# Values estimated by a neural network (not calculations)

[ML-DD-RSH-CAM] orthorhombic AgSbS (Pnma), Sb-site vacancy (remark: further charges may be stable): (0/1-) level relative to the valence band maximum = 0.36 eV
[ML-DD-RSH-CAM] rhombohedral Mg2P2Se6 (R-3), F at the Se position (remark: further charges may be stable): (1+/0) level relative to the valence band maximum = 0.87 eV
[ML-DD-RSH-CAM with spin-orbit coupling] rhombohedral BaCuHfWO6 (R3m): predicted VBM–CBM gap = 1.65 eV
[ML-r2SCAN] orthorhombic Cs2AgNbS4 (Fddd): electronic part of the relative permittivity at the r²SCAN level = 3.85